Estimates, from a fitted model

In the case of GeBi₄Se₇, the room-temperature ML-estimated formation enthalpy is -0.28 eV/atom.

In the case of GaMnRb₂F₇, the room-temperature ML-estimated formation enthalpy is -3.03 eV/atom.